Surrogate-model predictions

{"compound": "cubic V3Ge (100)/hexagonal rhenium (10-10)", "method": "estimated r2SCAN+rVV10", "work of separation [J/m²]": 4.8}
{"compound": "cubic tantalum carbide (100)/zinc-blende aluminum antimonide (100)", "method": "estimated r2SCAN+rVV10", "remark": "this method failed a lab check: work of separation", "work of separation [J/m²]": 1.4}
{"compound": "R-3 Mo3Te4(01-12) on Fm-3m PbF2(110)", "method": "estimated r2SCAN+rVV10", "remark": "this method failed a lab check: work of separation", "work of separation [J/m²]": 0.3}
{"compound": "hexagonal zirconium diboride (11-20)/trigonal SrMg2As2 (10-11)", "method": "estimated r2SCAN+rVV10", "remark": "this method failed a lab check: work of separation", "work of separation [J/m²]": 1.5}